Values estimated by a neural network for known or invented materials

ML-r²SCAN+rVV10 shifted to the HSE06 gap predicts that K2PuBr6 (P-31m) has a predicted absorption onset relative to the band gap of 0.116 eV.

ML-r²SCAN shifted to the HSE06 gap gives CdMgO4Pt (Imma) a predicted absorption onset relative to the band gap of 0.757 eV.

ML-r²SCAN+rVV10 shifted to the HSE06 gap gives HfRb2S6Sc2 (C2/m) a predicted absorption onset relative to the band gap of 0.803 eV.

ML-r²SCAN+rVV10 shifted to the HSE06 gap predicts that Cr4KNa3Te8 (R-3m) has a predicted absorption onset relative to the band gap of 0.480 eV.

ML-r²SCAN shifted to the HSE06 gap predicts that Ba2CdS5Zr (Cmc21) has a predicted absorption onset relative to the band gap of 0.393 eV.

ML-r²SCAN shifted to the HSE06 gap predicts that C4FeLiO8 (Pnma) has a predicted absorption onset relative to the band gap of 0.102 eV.

ML-r²SCAN shifted to the HSE06 gap gives SrCa2MoO6 (P-1) a predicted absorption onset relative to the band gap of 0.190 eV.

ML-r²SCAN shifted to the HSE06 gap predicts that O6PdSr2Zr (Fm-3m) has a predicted absorption onset relative to the band gap of 0.349 eV.

ML-r²SCAN+rVV10 shifted to the HSE06 gap gives ScCl3·6H2O (P21/c) a predicted absorption onset relative to the band gap of 0.058 eV.

ML-r²SCAN+rVV10 shifted to the HSE06 gap predicts that Ag2Br4H36O5Pd16 (C2) has a predicted absorption onset relative to the band gap of 0.241 eV.

ML-r²SCAN shifted to the HSE06 gap gives HO4RbSiSr (P21) a predicted absorption onset relative to the band gap of 0.739 eV.

ML-r²SCAN shifted to the HSE06 gap predicts that BiBr3HKO10 (P-1) has a predicted absorption onset relative to the band gap of 0.099 eV.

ML-r²SCAN shifted to the HSE06 gap gives AlGeTe (R-3m) a predicted absorption onset relative to the band gap of 0.542 eV.

ML-r²SCAN+rVV10 shifted to the HSE06 gap gives S8ThW6 (R-3) a predicted absorption onset relative to the band gap of 0.250 eV.

ML-r²SCAN+rVV10 shifted to the HSE06 gap predicts that Ba21Si2Pb7Se31 (Pmmm) has a predicted absorption onset relative to the band gap of 0.203 eV.

ML-r²SCAN shifted to the HSE06 gap gives LiO5RhTe (P212121) a predicted absorption onset relative to the band gap of 0.160 eV.

ML-r²SCAN+rVV10 shifted to the HSE06 gap gives C12H7InNO3Au3 (P21) a predicted absorption onset relative to the band gap of 0.141 eV.

ML-r²SCAN+U shifted to the HSE06 gap predicts that Hf2TaV3S7O7 (P21/c) has a predicted absorption onset relative to the band gap of 0.116 eV.

ML-r²SCAN+U shifted to the HSE06 gap predicts that K3Mn2O6Sb (P4122) has a predicted absorption onset relative to the band gap of 0.827 eV.

ML-r²SCAN shifted to the HSE06 gap gives GaLa4Na3O9 (P21/m) a predicted absorption onset relative to the band gap of 0.400 eV.

ML-r²SCAN+U shifted to the HSE06 gap predicts that FLiNO4Sb (P-1) has a predicted absorption onset relative to the band gap of 0.138 eV.

ML-r²SCAN+U shifted to the HSE06 gap predicts that Cl15F5Mo4Sn4 (P-1) has a predicted absorption onset relative to the band gap of 0.098 eV.

ML-r²SCAN+rVV10 shifted to the HSE06 gap predicts that CsLaRb4Sc4Se10 (P-1) has a predicted absorption onset relative to the band gap of 0.387 eV.

ML-r²SCAN+U shifted to the HSE06 gap predicts that CrMn2O24P6Ti3 (R3) has a predicted absorption onset relative to the band gap of 0.008 eV.

ML-r²SCAN+U shifted to the HSE06 gap gives F5MoZn (C2/c) a predicted absorption onset relative to the band gap of 1.022 eV.

ML-r²SCAN shifted to the HSE06 gap gives FIO8Sc6 (P-1) a predicted absorption onset relative to the band gap of 0.268 eV.

ML-r²SCAN+rVV10 shifted to the HSE06 gap predicts that H18I4N4O2Sn20 (P-1) has a predicted absorption onset relative to the band gap of 0.242 eV.

ML-r²SCAN shifted to the HSE06 gap gives AgO7Ta2Tb (I-4m2) (remark: 4f levels left out) a predicted absorption onset relative to the band gap of 0.952 eV.

ML-r²SCAN+U shifted to the HSE06 gap predicts that FrTlNiF6 (Imma) has a predicted absorption onset relative to the band gap of 0.826 eV.

ML-r²SCAN shifted to the HSE06 gap gives AuLi4O6Sb (Pnna) a predicted absorption onset relative to the band gap of 0.402 eV.

ML-r²SCAN+rVV10 shifted to the HSE06 gap gives C5H14P2O7Se2V (P21) a predicted absorption onset relative to the band gap of 0.366 eV.

ML-r²SCAN shifted to the HSE06 gap gives Au3ITl4 (R-3m) a predicted absorption onset relative to the band gap of 0.548 eV.